Estimated by a model fitted to DFT

At the ML-estimated r²SCAN+rVV10 level, a marcasite-type NiSb2 (101)/cubic CsPbCl3 (100) junction (remark: this method failed a lab check: work of separation) shows a work of separation of 0.38 J/m². According to ML-estimated r²SCAN+rVV10, Nb(110) on B-ended YB2(0001) (aluminium diboride structure) (remark: this method has passed no lab check, and failed one on pairs that react) has a work of separation of 6.44 J/m². At the ML-estimated r²SCAN+rVV10 level, a rhombohedral RbTmO2 (0001)/cubic Mg2Si (111) junction shows a work of separation of 0.26 J/m². According to ML-estimated r²SCAN+rVV10, Zr (0001) deposited on YPO4 (100) (zircon type) (remark: this method failed a lab check: a work of adhesion's change between two substrates) has a work of separation of 1.46 J/m². According to ML-estimated r²SCAN+rVV10, a cubic MgPd (111)/cubic CdTe (111)B junction (remark: this method failed a lab check: work of separation) has a work of separation of 1.67 J/m². According to ML-estimated r²SCAN+rVV10, a fcc Cu (110)/tetragonal Zr3GeO8 (101) junction (remark: this method failed a lab check: work of separation) has a work of separation of 1.49 J/m². At the ML-estimated r²SCAN+rVV10 level, a hexagonal AuSn (10-10)/hexagonal WC (10-11) junction shows a work of separation of 2.45 J/m². At the ML-estimated r²SCAN+rVV10 level, P63/mmc Os(10-11) on C2/m Pt3Si(10-1) shows a work of separation of 4.31 J/m². According to ML-estimated r²SCAN+rVV10, Pm-3m HfRu(111) on P-4m2 Ga2AsP(001) [zincblende (100)] (remark: this method failed a lab check: work of separation) has a work of separation of 3.39 J/m². According to ML-estimated r²SCAN+rVV10, a cubic HfW2 (111)/fcc Cu (100) junction has a work of separation of 4.22 J/m². According to ML-estimated r²SCAN+rVV10, an orthorhombic Ag2SeO4 (001)/cubic PbSe (100) junction has a work of separation of 0.69 J/m². According to ML-estimated r²SCAN+rVV10, a cubic Ir (100)/tetragonal InGaSb2 (100) [zincblende (110)] junction (remark: this method failed a lab check: work of separation) has a work of separation of 3.28 J/m². According to ML-estimated r²SCAN+rVV10, a hexagonal Si3N4 (11-20)/cubic TiNiSn (110) junction has a work of separation of 2.52 J/m². According to ML-estimated r²SCAN+rVV10, a cubic LuMg (110)/cubic YbHg (111) junction has a work of separation of 2.05 J/m². At the ML-estimated r²SCAN+rVV10 level, a monoclinic NbTe2 (10-1)/cubic antiperovskite K3OI (100) junction (remark: this method failed a lab check: work of separation) shows a work of separation of 0.71 J/m². According to ML-estimated r²SCAN+rVV10, a cubic RhSi (100)/cubic Ir (100) junction has a work of separation of 4.51 J/m². At the ML-estimated r²SCAN+rVV10 level, Pm-3m AuZn(100) on P4/mmm TiAlN2(110) [rock salt (100)] shows a work of separation of 1.47 J/m². At the ML-estimated r²SCAN+rVV10 level, an orthorhombic Pb2OClF (001)/pyrite-type PtAs2 (100) junction shows a work of separation of 0.66 J/m². According to ML-estimated r²SCAN+rVV10, CuPd (110) deposited on C-terminated Ti3AlC (001) (antiperovskite type) (remark: this method has passed no lab check, and failed one on pairs that react) has a work of separation of 3.42 J/m². According to ML-estimated r²SCAN+rVV10, R-3m B13C2(01-15) on Pm-3m ScAl3(100) has a work of separation of 3.32 J/m². At the ML-estimated r²SCAN+rVV10 level, P21/c Pt5Se4(001) on I4/mmm TiH2(101) shows a work of separation of 1.59 J/m². At the ML-estimated r²SCAN+rVV10 level, a body-centered cubic Ta (110)/trigonal SrSb2O6 (10-12) junction (remark: this method failed a lab check: work of separation) shows a work of separation of 3.18 J/m². At the ML-estimated r²SCAN+rVV10 level, Cmcm YGe3(001) on P6/mmm YGa2(0001) shows a work of separation of 2.85 J/m². According to ML-estimated r²SCAN+rVV10, a hexagonal Al5C3N (0001)/antifluorite K2Te (110) junction has a work of separation of 0.38 J/m².